Machine-learning estimates, not calculations

surrogate r2SCAN+rVV10 predicts that cubic Rh(111) on an orthorhombic Sr2Si(010) substrate (remark: this method failed a lab check: work of separation) has an interfacial work of separation of 3.1 J/m^2.

surrogate r2SCAN+rVV10 gives cubic CdS(110) on a tetragonal Dy2O2Te(103) substrate an interfacial work of separation of 0.7 J/m^2.

surrogate r2SCAN+rVV10 gives cubic Rh(111) on a monoclinic Y2GeO5(110) substrate (remark: this method failed a lab check: work of separation) an interfacial work of separation of 1.7 J/m^2.

surrogate r2SCAN+rVV10 gives Ti(0001) on SrO(001) (rock salt structure) (remark: this method failed a lab check: a work of adhesion's change between two substrates) an interfacial work of separation of 1.5 J/m^2.

surrogate r2SCAN+rVV10 predicts that cubic Mo(100) on a tetragonal Pr2O2Te(101) substrate (remark: this method failed a lab check: work of separation) has an interfacial work of separation of 1.7 J/m^2.

surrogate r2SCAN+rVV10 gives cubic SrTiO3(110) on a trigonal Ho2O2Se(01-11) substrate an interfacial work of separation of 1 J/m^2.

surrogate r2SCAN+rVV10 predicts that Pm-3m TbMg(100) on Cmcm YGe3(010) has an interfacial work of separation of 2.9 J/m^2.

surrogate r2SCAN+rVV10 gives tetragonal SnO2(100) on a cubic ScAuSn(110) substrate an interfacial work of separation of 2.2 J/m^2.

surrogate r2SCAN+rVV10 predicts that Pt3Sn(111) on LaOCl(001) (matlockite structure) (remark: this method failed a lab check: a work of adhesion's change between two substrates) has an interfacial work of separation of 0.5 J/m^2.

surrogate r2SCAN+rVV10 predicts that Pnma YF3(010) on I-42d AgInSe2(101) has an interfacial work of separation of 0.4 J/m^2.

surrogate r2SCAN+rVV10 predicts that cubic Au(111) on a cubic Ta(111) substrate has an interfacial work of separation of 4.3 J/m^2.

surrogate r2SCAN+rVV10 predicts that Fm-3m Co2MnSi(110) on P21/m Ta2Se3(10-1) has an interfacial work of separation of 1.3 J/m^2.

surrogate r2SCAN+rVV10 gives tetragonal TaP(103) on a monoclinic PbTi3O7(001) substrate (remark: this method failed a lab check: work of separation) an interfacial work of separation of 1.1 J/m^2.

surrogate r2SCAN+rVV10 gives orthorhombic Cs2S3(110) on an orthorhombic Cu3PSe4(010) substrate an interfacial work of separation of 0.4 J/m^2.

surrogate r2SCAN+rVV10 predicts that C2/m Y2Si2O7(010) on Fm-3m ZrO2(111) has an interfacial work of separation of 1.2 J/m^2.

surrogate r2SCAN+rVV10 gives I-42d MgSiAs2(001) on F-43m SiC(100) an interfacial work of separation of 3.4 J/m^2.

surrogate r2SCAN+rVV10 gives trigonal SiTe2(0001) on a monoclinic BiO2(111) substrate (remark: this method failed a lab check: work of separation) an interfacial work of separation of 1.2 J/m^2.

surrogate r2SCAN+rVV10 gives orthorhombic Pd3S(001) on a cubic AlSb(100) substrate (remark: this method failed a lab check: work of separation) an interfacial work of separation of 2.5 J/m^2.

surrogate r2SCAN+rVV10 predicts that hexagonal TaS2(0001) on an orthorhombic Ru2Si(010) substrate has an interfacial work of separation of 1.7 J/m^2.

surrogate r2SCAN+rVV10 predicts that Al(001) on SrO-ended SrTiO3(001) (cubic perovskite structure) (remark: this method failed a lab check: a work of adhesion's change between two substrates) has an interfacial work of separation of 0.9 J/m^2.

surrogate r2SCAN+rVV10 predicts that Fm-3m Au(100) on Pm-3m HoTl(110) has an interfacial work of separation of 2.8 J/m^2.

surrogate r2SCAN+rVV10 gives R-3m Bi2Te3(0001) on R-3 SbI3(0001) an interfacial work of separation of 0.3 J/m^2.

surrogate r2SCAN+rVV10 predicts that rhombohedral CaPdF6(01-12) on a monoclinic AlGa3N4(010) [wurtzite (11-20)] substrate has an interfacial work of separation of 1.4 J/m^2.

surrogate r2SCAN+rVV10 predicts that hexagonal Nb2AlC(0001) on a tetragonal MoSi2(110) substrate has an interfacial work of separation of 5.1 J/m^2.

surrogate r2SCAN+rVV10 predicts that P-4m2 Ga2AsP(100) [zincblende (110)] on C2/m Y2Si2O7(110) has an interfacial work of separation of 0.7 J/m^2.

surrogate r2SCAN+rVV10 gives tetragonal TmOI(001) on a cubic PbS(100) substrate an interfacial work of separation of 0.3 J/m^2.

surrogate r2SCAN+rVV10 gives orthorhombic YAlO3(100) on a cubic In2O3(110) substrate an interfacial work of separation of 2 J/m^2.

surrogate r2SCAN+rVV10 predicts that monoclinic Ni3Sn4(20-1) on a tetragonal MoSi2(101) substrate has an interfacial work of separation of 2.5 J/m^2.

surrogate r2SCAN+rVV10 gives orthorhombic V3B4(112) on a cubic PbS(100) substrate (remark: this method failed a lab check: work of separation) an interfacial work of separation of 1.4 J/m^2.

surrogate r2SCAN+rVV10 gives I41/amd WB(001) on I4/mmm WSi2(101) an interfacial work of separation of 3.4 J/m^2.

surrogate r2SCAN+rVV10 predicts that orthorhombic ZrSi(001) on an orthorhombic YAlO3(100) substrate (remark: this method failed a lab check: work of separation) has an interfacial work of separation of 2.1 J/m^2.

surrogate r2SCAN+rVV10 predicts that tetragonal Ir3Si(110) on a tetragonal Dy2O2Te(102) substrate (remark: this method failed a lab check: work of separation) has an interfacial work of separation of 2 J/m^2.